Machine-learning estimates, not calculations

Task: estimate the estimated r²SCAN+rVV10 result for Fm-3m InTe(111) on Pm-3m LaPb3(111).
Answer: interface separation energy 0.8 J/m2

Q: What does estimated r²SCAN+rVV10 give for R-3m SrSn2As2(0001) on Pnma Ni2Ge(001)?
A: The interface separation energy is 1.8 J/m2.

Task: estimate the estimated r²SCAN+rVV10 result for R-3m KErTe2(0001) on F-43m SiC(110).
Answer: interface separation energy 0.4 J/m2

Task: estimate the estimated r²SCAN+rVV10 result for TiTe2(0001) on PbSe(111) (remark: this method failed a lab check: work of separation).
Answer: interface separation energy 0.3 J/m2

Task: estimate the estimated r²SCAN+rVV10 result for P42/mnm RuO2(110) on Fm-3m LaP(100) (remark: this method failed a lab check: work of separation).
Answer: interface separation energy 1.9 J/m2

Q: What does estimated r²SCAN+rVV10 give for hexagonal NbN(10-10) on ZnCr2O4(100) (remark: this method failed a lab check: work of separation)?
A: The interface separation energy is 1.8 J/m2.

Task: estimate the estimated r²SCAN+rVV10 result for V5Si3(100) on TaTe4(100).
Answer: interface separation energy 2.7 J/m2

Task: estimate the estimated r²SCAN+rVV10 result for TiNiSn(110) on BaMg2Sb2(0001).
Answer: interface separation energy 1.6 J/m2

Q: What does estimated r²SCAN+rVV10 give for Pt2Si(101) on Pt2Ge3(100)?
A: The interface separation energy is 2.6 J/m2.

Task: estimate the estimated r²SCAN+rVV10 result for MnGa(001) on PdTe(10-10).
Answer: interface separation energy 2.3 J/m2

Q: What does estimated r²SCAN+rVV10 give for Nd(0001) on ZrIr3(111)?
A: The interface separation energy is 3.6 J/m2.

Q: What does estimated r²SCAN+rVV10 give for PdCu3(100) on VRh3(100)?
A: The interface separation energy is 5 J/m2.

Task: estimate the estimated r²SCAN+rVV10 result for R-3c Zr3O(10-11) on P63/mmc Ti2GaN(0001).
Answer: interface separation energy 3.2 J/m2

Task: estimate the estimated r²SCAN+rVV10 result for Pnma ZrGe(010) on R-3m KDyS2(0001) (remark: this method failed a lab check: work of separation).
Answer: interface separation energy 0.7 J/m2

Q: What does estimated r²SCAN+rVV10 give for SrPd5(0001) on Ti3O(0001)?
A: The interface separation energy is 5.8 J/m2.

Q: What does estimated r²SCAN+rVV10 give for MnIr(112) on Ni3Sn4(001)?
A: The interface separation energy is 3.2 J/m2.

Q: What does estimated r²SCAN+rVV10 give for Mo(110) on Sc2C(10-10)?
A: The interface separation energy is 2.9 J/m2.

Q: What does estimated r²SCAN+rVV10 give for Tl2PtCl6(111) on ThO2(111)?
A: The interface separation energy is 0.7 J/m2.

Q: What does estimated r²SCAN+rVV10 give for Au(110) on In(001)?
A: The interface separation energy is 2.1 J/m2.

Task: estimate the estimated r²SCAN+rVV10 result for V(110) on RbN3(001) (remark: this method failed a lab check: work of separation).
Answer: interface separation energy 2.6 J/m2

Task: estimate the estimated r²SCAN+rVV10 result for Cu2SnTe3(121) on Tc(10-11).
Answer: interface separation energy 2.7 J/m2

Task: estimate the estimated r²SCAN+rVV10 result for TiAl(001) on CaPtF6(01-12) (remark: this method failed a lab check: work of separation).
Answer: interface separation energy 5.8 J/m2

Task: estimate the estimated r²SCAN+rVV10 result for TiGe2(010) on Th(100).
Answer: interface separation energy 2.4 J/m2

Task: estimate the estimated r²SCAN+rVV10 result for PtGe2(101) on Sc3InN(100).
Answer: interface separation energy 3.2 J/m2

Task: estimate the estimated r²SCAN+rVV10 result for ZnAl2Te4(100) on CdGeAs2(100).
Answer: interface separation energy 1.3 J/m2

Task: estimate the estimated r²SCAN+rVV10 result for LiH(100) on Sr3V2O8(0001).
Answer: interface separation energy 0.6 J/m2

Task: estimate the estimated r²SCAN+rVV10 result for ZrN(100) on YB4(001).
Answer: interface separation energy 3 J/m2

Task: estimate the estimated r²SCAN+rVV10 result for InSb(110) on YF3(111).
Answer: interface separation energy 0.5 J/m2

Task: estimate the estimated r²SCAN+rVV10 result for SrSn(010) on BiNbO4(110) (remark: this method failed a lab check: work of separation).
Answer: interface separation energy 1.2 J/m2

Task: estimate the estimated r²SCAN+rVV10 result for YSb(100) on bcc W(100).
Answer: interface separation energy 3.6 J/m2

Task: estimate the estimated r²SCAN+rVV10 result for In(101) on BaMg2P2(0001) (remark: this method failed a lab check: work of separation).
Answer: interface separation energy 0.8 J/m2

Task: estimate the estimated r²SCAN+rVV10 result for LaS(100) on HgIn(10-14).
Answer: interface separation energy 1.3 J/m2